# Estimates from a network trained on simulations for materials that may not exist

We ran ML-HSE06 on Rb2Pb3I8 (P32) and found that its estimated electronic band gap is 3.1 eV.
When Na$_{4}$K$_{6}$Mg$_{2}$NF$_{17}$ (P$\bar{3}$m1) is calculated with ML-HSE06, the estimated electronic band gap is 3.8 eV.
When FeBe$_{4}$Si (F$\bar{4}$3m) is calculated with ML-HSE06, the estimated electronic band gap is 0.5 eV.
When GeSiS (Cmcm) is calculated with ML-HSE06, the estimated electronic band gap is 0.5 eV.
When RaPd(IO$_{3}$)$_{4}$ (P1) is calculated with ML-HSE06, the estimated electronic band gap is 3.7 eV.
We ran ML-HSE06 on Nd$_{10}$Te$_{2}$Se$_{3}$N$_{5}$F$_{5}$ (Cc) (remark: 4f levels left out) and found that its estimated electronic band gap is 2.3 eV.
We ran ML-HSE06 on BiSn$_{4}$S$_{5}$ (I4) and found that its estimated electronic band gap is 0.0 eV.
When Al$_{3}$O$_{4}$ (P2/m) is calculated with ML-HSE06, the estimated electronic band gap is 1.8 eV.
We ran ML-HSE06 on RbScSe$_{2}$ (R$\bar{3}$m) and found that its estimated electronic band gap is 2.3 eV.
When C$_{10}$H$_{8}$N$_{2}$S$_{2}$ (P2$_{1}$/c) is calculated with ML-HSE06, the estimated electronic band gap is 3.6 eV.
We ran ML-GW (G₀W₀@r2SCAN) on CuTe4P2Au (P3112) and found that its estimated electronic band gap is 0.7 eV.
We ran ML-HSE06 on Sr$_{3}$Al$_{2}$SnO$_{9}$ (P$\bar{3}$m1) and found that its estimated electronic band gap is 0.0 eV.
When TlInAg$_{2}$I$_{2}$Cl$_{6}$ (C2/m) is calculated with ML-HSE06, the estimated electronic band gap is 1.6 eV.
We ran ML-HSE06 on Cd$_{2}$ZnGaTe$_{4}$ (I$\bar{4}$2m) and found that its estimated electronic band gap is 0.0 eV.
We ran ML-HSE06 on Ag$_{2}$GeO$_{3}$ (silver metagermanate) (Ama2) and found that its estimated electronic band gap is 1.4 eV.
When La$_{31}$As$_{4}$Se$_{12}$S$_{14}$ (Immm) is calculated with ML-HSE06, the estimated electronic band gap is 0.0 eV.
When BaPb$_{2}$TiO$_{5}$ (Immm) is calculated with ML-HSE06, the estimated electronic band gap is 2.7 eV.
We ran ML-HSE06 on GeN$_{2}$O$_{2}$ (P2$_{1}$/m) and found that its estimated electronic band gap is 5.3 eV.
We ran ML-HSE06 on Cs6Rb4Er3Lu2Ag5Br30 (Pnma) (remark: 4f levels left out) and found that its estimated electronic band gap is 4.2 eV.
When Cs6CaBr8 (Fm-3m) is calculated with ML-DD-RSH-CAM with spin-orbit coupling, the estimated electronic band gap is 7.6 eV.
We ran ML-DD-r2SCANH on KYMo$_{2}$O$_{8}$ (C2/c) and found that its estimated electronic band gap is 5.7 eV.
When TmAl3C3 (P63/mmc) is calculated with ML-G₀W₀@HSE06 with spin-orbit coupling (remark: 4f levels left out), the estimated electronic band gap is 0.7 eV.
When Cs$_{4}$Ga$_{2}$GeB$_{9}$S$_{13}$ (C2/m) is calculated with ML-DD-r2SCANH with spin-orbit coupling, the estimated electronic band gap is 3.5 eV.
When YC$_{3}$N$_{5}$ (P$\bar{1}$) is calculated with ML-HSE06, the estimated electronic band gap is 3.0 eV.